{"formula": "Cu2BeZrS4", "sg": "I-4", "xc": "ML-r²SCAN", "size of hydrostatic d [pC/N]": 0.00}
{"formula": "CeCrB2O6", "sg": "P1, No. 1", "xc": "ML-r2SCAN+U and HSE06", "size of hydrostatic d [pC/N]": 1.69}
{"formula": "C6H10O3", "sg": "P3_2, No. 145", "xc": "ML-r²SCAN", "size of hydrostatic d [pC/N]": 1.84}
{"formula": "Hf4Mg3SrO12", "sg": "Pm, No. 6", "xc": "ML-r²SCAN", "size of hydrostatic d [pC/N]": 1.15}
{"formula": "Ag2La2O2TeS", "sg": "P4mm, No. 99", "xc": "ML-r²SCAN", "size of hydrostatic d [pC/N]": 0.97}
{"formula": "MgSr2N2", "sg": "Cmc2_1, No. 36", "xc": "ML-r2SCAN+rVV10 and r2SCAN", "size of hydrostatic d [pC/N]": 1.46}
{"formula": "ordered Sc0.25Ga0.75N", "sg": "P-43m, No. 215", "xc": "ML-r²SCAN", "size of hydrostatic d [pC/N]": 0.03}
{"formula": "CuNiAs4O12", "sg": "C2", "xc": "ML-r2SCAN+U and HSE06", "size of hydrostatic d [pC/N]": 1.90}